ML-r2SCAN gives PtRh2Os4 (I4/mmm) a mean ε2 over 800–2500 nm (interband only, no Drude term) of 84.

ML-r2SCAN predicts that B6Mo5Rh (Immm) has a mean ε2 over 800–2500 nm (interband only, no Drude term) of 57.